According to ML-r2SCAN meta-GGA, orthorhombic Mn2CrSn4SbPd16 (space group Pmma, no. 51) has a product of resistivity and electron mean free path along the most favourable axis of 20.2 ×10⁻¹⁶ Ω m².